According to ML-HSE06+SOC, In0.625Al0.1875Ga0.1875As/GaAs0.4375P0.5625 grown on GaAs(001) (remark: this method failed a lab check) has a VBO (In0.625Al0.1875Ga0.1875As relative to GaAs0.4375P0.5625) of 0.27 eV.
At the ML-DFT-r2SCAN level, monoclinic KSr3TaO6 (#15) shows an E_form of -3.00 eV per atom.
At the ML-r2SCAN+rVV10 with HSE06 band edges level, a cadmium self-interstitial in orthorhombic WCdSe4 (#35) (remark: further charges may be stable) shows a (0/-) defect level above the top of the valence band of 1.38 eV.
At the ML-DFT-r2SCAN level, SiO2/HfO2 (amorphous, dipole layer: W oxide, cation dose: 10.9×10¹⁴/cm²) (remark: a learned potential made the glass; this method failed a lab check; the HfO2 is largely crystalline) shows a V_t shift of -0.222 V.
According to ML-DFT-r2SCAN, tetragonal Sr19O18(O2) (#85) has a K_0 of 86 GPa.
At the ML-DFT-HSE06 level, hexagonal CsGaF4 (#189) shows an electronic dielectric constant of 2.11.
At the ML-r2SCAN with HSE06 band edges level, a gallium vacancy in monoclinic Ba4Ga2O7 (#13) (remark: further charges may be stable) shows a (0/-) defect level above the top of the valence band of 1.73 eV.
At the ML-r2SCAN+rVV10 level, P-62m Pd2Si(10-10) on I4/mmm Sm2O2Te(103) (remark: this method failed a lab check) shows an ideal work of separation (W_sep) of 1.44 J/m².